Rough figures, taken from calculations and perturbed at random

Task: estimate the approximate HSE06 result for F replacing O paired with a H interstitial (F_O–H_i) in monoclinic HfO2 (space group P21/c, monoclinic).
Answer: binding energy (positive if they attract) (between neutral defects) 3.65 eV